Approximate values from a learned model:

Y7H2O7F5 (space group P-1) | ML-DFT-r2SCAN | direction-averaged phonon thermal conductivity of the isotopically pure crystal at 300 K from the Boltzmann transport equation with r2SCAN 4.3 W/mK